{"compound": "CuIn2Si2N5", "space_group": "R-3m", "method": "ML-r2SCANh", "predicted band gap with spin-orbit coupling [eV]": 1.17}
{"compound": "CaMg14Zr", "space_group": "#123", "method": "ML-r²SCAN", "predicted band gap with spin-orbit coupling [eV]": 0.01}